FeGaSeO6 (No. 163), (2-1-16) face by ML-r2SCAN meta-GGA → VBM depth below vacuum 7.20 eV
Ba2CO3 (No. 111) by ML-r²SCAN+U, with HSE06's ε∞ → static k value 15.6